Output of a DFT surrogate for real and hypothetical materials (not first-principles results):

formula & symmetry & system & theory & heat of solution from its element [eV] \\
\hline
Mo & - & In as a dilute alloying solute & ML-DFT (r2SCAN) & 0.8 \\
body-centered tetragonal In & - & Co as a dilute alloying solute & ML-DFT (r2SCAN) & 1.5 \\
Au & - & Bi as a dilute alloying solute & ML-DFT (r2SCAN) & 0.7 \\
Pt & - & Te as a dilute alloying solute & ML-DFT (r2SCAN) & 0.6 \\
C & P63/mmc & dilute Au solute & ML-r2SCAN+rVV10 & 7.2 \\
Pu & Fm-3m & Co as a dilute alloying solute & ML-DFT (r2SCAN) & 0.5 \\
Nb & P6/mmm & Ru as a dilute alloying solute & ML-DFT (r2SCAN) & -0.8 \\
Ti & P63/mmc & dilute Sn solute & ML-DFT (r2SCAN) & -1.1 \\
beta-W & - & Ga as a dilute alloying solute & ML-DFT (r2SCAN) & 0.5 \\
bcc Co & - & Rh as a dilute alloying solute & ML-DFT (r2SCAN) & 0.3 \\
Rh & - & Ag as a dilute alloying solute & ML-DFT (r2SCAN) & 1.1 \\
Mn & I-43m & Sc as a dilute alloying solute & ML-DFT (r2SCAN) & -0.3 \\
Bi & R-3m & W as a dilute alloying solute & ML-r2SCAN+rVV10 & 4.0 \\
Sn & I4$_{1}$/amd & S as a dilute alloying solute & ML-DFT (r2SCAN) & 0.0 \\
As & R-3m & Zn as a dilute alloying solute & ML-r2SCAN+rVV10 & 0.4 \\
Cr & Im-3m & dilute Co solute & ML-DFT (r2SCAN) & 0.6 \\
Ir & Fm-3m & Bi as a dilute alloying solute & ML-DFT (r2SCAN) & 3.0 \\
Ag & Fm-3m & dilute Se solute & ML-DFT (r2SCAN) & 0.1 \\